Estimated by a model fitted to DFT

ML-estimated r2SCAN+rVV10 gives the TiN(100)/YbPd(110) interface a work of separation W_sep of 1.5 J/m².
ML-estimated r2SCAN+rVV10 gives the BaAgSb(10-10)/Cs2SnCl6(110) interface a work of separation W_sep of 0.89 J/m².
ML-estimated r2SCAN+rVV10 predicts that the Pd4Se(100)/NdCd(100) interface has a work of separation W_sep of 4.47 J/m².
ML-estimated r2SCAN+rVV10 gives the Ta(110)/LiF(110) interface (remark: this method failed a lab check: a work of adhesion's change between two substrates) a work of separation W_sep of 0.76 J/m².
ML-estimated r2SCAN+rVV10 predicts that the Nb2C(100)/Sr4As2O(001) interface (remark: this method failed a lab check: work of separation) has a work of separation W_sep of 2.2 J/m².
ML-estimated r2SCAN+rVV10 predicts that Re(0001) on RuO2(110) (rutile structure) (remark: this method has passed no lab check, and failed one on pairs that react) has a work of separation W_sep of 3.23 J/m².
ML-estimated r2SCAN+rVV10 gives P42/mnm V8N(110) on I4/mmm Ba2ZnN2(001) (remark: this method failed a lab check: work of separation) a work of separation W_sep of 2.18 J/m².
ML-estimated r2SCAN+rVV10 gives the La4Ti3O12(01-12)/Ba3P2O8(0001) interface a work of separation W_sep of 1.23 J/m².
ML-estimated r2SCAN+rVV10 predicts that the NiAl(110)/KCl(110) interface (remark: this method failed a lab check: a work of adhesion's change between two substrates) has a work of separation W_sep of 0.39 J/m².
ML-estimated r2SCAN+rVV10 gives I4/mcm Ta2Ni(101) on Fd-3m C(100) (remark: this method failed a lab check: work of separation) a work of separation W_sep of 4.73 J/m².
ML-estimated r2SCAN+rVV10 predicts that P-3m1 Ag2F(10-10) on P6/mmm LaCu2(10-11) has a work of separation W_sep of 2.73 J/m².
ML-estimated r2SCAN+rVV10 predicts that the fcc Co(100)/IrO2(110) interface has a work of separation W_sep of 2.98 J/m².
ML-estimated r2SCAN+rVV10 predicts that the CuAu(001)/Ca4As2O(101) interface (remark: this method failed a lab check: work of separation) has a work of separation W_sep of 1.97 J/m².
ML-estimated r2SCAN+rVV10 gives the Na2HgO2(001)/Bi2MgO6(100) interface a work of separation W_sep of 0.62 J/m².
ML-estimated r2SCAN+rVV10 gives the RuB2(001)/Au(100) interface a work of separation W_sep of 3.13 J/m².
ML-estimated r2SCAN+rVV10 gives Cmcm ZrGe2(021) on Fd-3m LiZn(111) a work of separation W_sep of 1.52 J/m².
ML-estimated r2SCAN+rVV10 predicts that the AgMg(110)/NiSi(111) interface (remark: this method has passed no lab check, and failed one on pairs that react) has a work of separation W_sep of 2.33 J/m².
ML-estimated r2SCAN+rVV10 gives the CuAu(110)/NbAs(001) interface a work of separation W_sep of 3.65 J/m².
ML-estimated r2SCAN+rVV10 predicts that the Th(100)/Y2Ti2O7(100) interface (remark: this method failed a lab check: work of separation) has a work of separation W_sep of 1.95 J/m².
ML-estimated r2SCAN+rVV10 predicts that the V3Ge(110)/PdSi(111) interface has a work of separation W_sep of 4.69 J/m².
ML-estimated r2SCAN+rVV10 gives the hexagonal NbN(10-10)/Ba3MgNb2O9(10-12) interface (remark: this method failed a lab check: work of separation) a work of separation W_sep of 1.29 J/m².
ML-estimated r2SCAN+rVV10 predicts that Im-3m V(110) on Im-3 IrAs3(100) (remark: this method failed a lab check: work of separation) has a work of separation W_sep of 3.74 J/m².
ML-estimated r2SCAN+rVV10 predicts that the HoMg(100)/Mo(111) interface has a work of separation W_sep of 3.49 J/m².
ML-estimated r2SCAN+rVV10 predicts that the TaB(111)/ThSe(100) interface has a work of separation W_sep of 2.11 J/m².